Estimates for ideal, clean interfaces

Crystal, Method, Remark, Work of separation [J/m²]
tetragonal TiAl₃ (001)/tetragonal AlInP₂ (100) [zincblende (110)], ML-r2SCAN+rVV10, this method failed a lab check: work of separation, 2.11
orthorhombic Rb₂Se₃ (010)/orthorhombic SiS₂ (010), ML-r2SCAN+rVV10, -, 0.23
tetragonal Zr₃Te (110)/cubic Ni (100), ML-r2SCAN+rVV10, -, 4.38
tetragonal TiAl (001)/orthorhombic Mo₂C (111), ML-r2SCAN+rVV10, -, 4.83
Cmcm VB(010) on R-3c Ni3C(01-12), ML-r2SCAN+rVV10, -, 5.18
cubic Cu (100)/cubic Co₂MnAl (100), ML-r2SCAN+rVV10, -, 3.33
cubic Ir₂P (111)/orthorhombic AgCuS (001), ML-r2SCAN+rVV10, this method failed a lab check: work of separation, 2.38
rhombohedral CsGeI₃ (11-20)/cubic RbBr (110), ML-r2SCAN+rVV10, -, 0.2
tetragonal V₃B₂ (100)/cubic La (100), ML-r2SCAN+rVV10, -, 3.13
Fm-3m CoSi2(110) on Pm-3m ThTe(110), ML-r2SCAN+rVV10, -, 2.54
cubic CuBr (110)/orthorhombic LiC (101), ML-r2SCAN+rVV10, -, 0.29
Ta (110)/BaF₂ (111) (fluorite type) stack, ML-r2SCAN+rVV10, this method failed a lab check: a work of adhesion's change between two substrates, 0.79
cubic CuS₂ (110)/cubic PbTiO₃ (110), ML-r2SCAN+rVV10, this method failed a lab check: work of separation, 0.99
orthorhombic Ga (111)/orthorhombic CsO (011), ML-r2SCAN+rVV10, this method failed a lab check: work of separation, 0.42
cubic YbIn (100)/cubic Ag (100), ML-r2SCAN+rVV10, -, 2.1
P6/mmm ThIr5(0001) on P42/mnm RuO2(101), ML-r2SCAN+rVV10, -, 3.46
trigonal MgCl₂ (0001)/cubic K₂S (111), ML-r2SCAN+rVV10, -, 0.14
tetragonal Gd₂BiO₂ (001)/tetragonal PtS (101), ML-r2SCAN+rVV10, this method failed a lab check: work of separation, 3.01
hexagonal Nb₂GaC (10-10)/tetragonal HfGeO₄ (112), ML-r2SCAN+rVV10, this method failed a lab check: work of separation, 2.08
Pm-3m YMg(110) on Fm-3m Pd(110), ML-r2SCAN+rVV10, -, 4.54
cubic LiH (100)/orthorhombic BaZnF₄ (010), ML-r2SCAN+rVV10, -, 0.58
tetragonal BaNb₄O₆ (001)/hexagonal Ru (10-11), ML-r2SCAN+rVV10, -, 2.28
cubic Co₂MnSi (111)/hexagonal Cr₂AlC (0001), ML-r2SCAN+rVV10, -, 5.19
cubic LaMg₃ (110)/orthorhombic BaPd (010), ML-r2SCAN+rVV10, -, 1.02
Pnnm CrB4(101) on I4/mcm Cr5B3(101), ML-r2SCAN+rVV10, -, 4.71
tetragonal MoSi₂ (101)/hexagonal ZrB₂ (10-11), ML-r2SCAN+rVV10, -, 3.16
Fm-3m Mg2Sn(110) on R-3m RbPrSe2(10-14), ML-r2SCAN+rVV10, -, 0.65
tetragonal ZnSb₂O₆ (100)/tetragonal BaHBr (001), ML-r2SCAN+rVV10, -, 0.73
P63/mcm Hf5Ge3(10-10) on Pm-3n V3Si(110), ML-r2SCAN+rVV10, -, 4.27
hexagonal Pt₂Si₃ (0001)/orthorhombic ZrGe₂ (001), ML-r2SCAN+rVV10, -, 2.4
tetragonal MoO₂ (100)/W (110) [Pm-3n], ML-r2SCAN+rVV10, -, 3.2
cubic NdPt₂ (110)/orthorhombic CaZrO₃ (100), ML-r2SCAN+rVV10, this method failed a lab check: work of separation, 1.78